Machine-learning estimates, not calculations

{"formula": "ZrPtGe(100) (Pnma)/CoB(210) (Pnma)", "xc": "estimated r2SCAN+rVV10", "work of separation per unit area [J m-2]": 4.18}
{"formula": "Ba2NF(01-12) (R-3m)/Cs2TeBr6(111) (Fm-3m)", "xc": "estimated r2SCAN+rVV10", "work of separation per unit area [J m-2]": 0.44}
{"formula": "CaSO4(100) (Cmcm)/BaZnOS(110) (Cmcm)", "xc": "estimated r2SCAN+rVV10", "work of separation per unit area [J m-2]": 0.64}
{"formula": "As2Te3(001) (C2/m)/RbYS2(0001) (R-3m)", "xc": "estimated r2SCAN+rVV10", "work of separation per unit area [J m-2]": 0.31}
{"formula": "LaSn3(110) (Pm-3m)/V3B2(201) (P4/mbm)", "xc": "estimated r2SCAN+rVV10", "work of separation per unit area [J m-2]": 2.43}
{"formula": "Cr(111) (Im-3m)/V3Sb(111) (Pm-3n)", "xc": "estimated r2SCAN+rVV10", "work of separation per unit area [J m-2]": 4.81}
{"formula": "Hf3Si2(100) (P4/mbm)/Rb2O(110) (Fm-3m)", "xc": "estimated r2SCAN+rVV10", "remark": "this method failed a lab check: work of separation", "work of separation per unit area [J m-2]": 2.08}
{"formula": "C2/c Cu6Sn5(001) on C2/m NbAs2(001)", "xc": "estimated r2SCAN+rVV10", "work of separation per unit area [J m-2]": 2.19}
{"formula": "Sc4C3(100) (I-43d)/Ba4As2O(001) (I4/mmm)", "xc": "estimated r2SCAN+rVV10", "work of separation per unit area [J m-2]": 1.37}
{"formula": "Mo3Si(110) (Pm-3n)/Lu2O3(110) (Ia-3)", "xc": "estimated r2SCAN+rVV10", "remark": "this method failed a lab check: work of separation", "work of separation per unit area [J m-2]": 2.24}
{"formula": "film of Ni(111) on Ni2Si(101)", "xc": "estimated r2SCAN+rVV10", "remark": "this method has passed no lab check, and failed one on pairs that react", "interface separation energy [J m-2]": 4.28}
{"formula": "WTe2(001) (Pmn21)/CoGa(111) (Pm-3m)", "xc": "estimated r2SCAN+rVV10", "work of separation per unit area [J m-2]": 1.47}
{"formula": "Ta2Se(001) (P4/nmm)/Be(0001) (P63/mmc)", "xc": "estimated r2SCAN+rVV10", "work of separation per unit area [J m-2]": 0.54}
{"formula": "R-3m Sb(0001) on Fm-3m CaTe(100)", "xc": "estimated r2SCAN+rVV10", "remark": "this method failed a lab check: work of separation", "work of separation per unit area [J m-2]": 0.28}
{"formula": "Ni5Ge3(110) (C2)/NiSi(001) (Pnma)", "xc": "estimated r2SCAN+rVV10", "work of separation per unit area [J m-2]": 3.42}
{"formula": "Lu(10-10) (P63/mmc)/Ta3N5(110) (Cmcm)", "xc": "estimated r2SCAN+rVV10", "remark": "this method failed a lab check: work of separation", "work of separation per unit area [J m-2]": 3.89}
{"formula": "TiSi2(001) (Cmcm)/RbDyO2(10-11) (R-3m)", "xc": "estimated r2SCAN+rVV10", "remark": "this method failed a lab check: work of separation", "work of separation per unit area [J m-2]": 1.26}
{"formula": "HfS2(0001) (P-3m1)/Cu2ZnSiS4(010) (Pmn21)", "xc": "estimated r2SCAN+rVV10", "work of separation per unit area [J m-2]": 0.37}
{"formula": "SrGa4(101) (I4/mmm)/TiB2(0001) (P6/mmm)", "xc": "estimated r2SCAN+rVV10", "work of separation per unit area [J m-2]": 3.87}
{"formula": "Be(0001) (P63/mmc)/YSi2(10-11) (P6/mmm)", "xc": "estimated r2SCAN+rVV10", "work of separation per unit area [J m-2]": 1.9}
{"formula": "MoTe2(001) (P21/m)/CsS(011) (Immm)", "xc": "estimated r2SCAN+rVV10", "remark": "this method failed a lab check: work of separation", "work of separation per unit area [J m-2]": 0.28}
{"formula": "Mo2B(101) (I4/mcm)/Ti3AlC2(0001) (P63/mmc)", "xc": "estimated r2SCAN+rVV10", "work of separation per unit area [J m-2]": 4.74}
{"formula": "LiI(111) (Fm-3m)/AlSb(111)A (F-43m)", "xc": "estimated r2SCAN+rVV10", "work of separation per unit area [J m-2]": 0.55}
{"formula": "film of Pt3Sn(111) on LiAlO2(100)", "xc": "estimated r2SCAN+rVV10", "remark": "this method failed a lab check: a work of adhesion's change between two substrates", "interface separation energy [J m-2]": 0.68}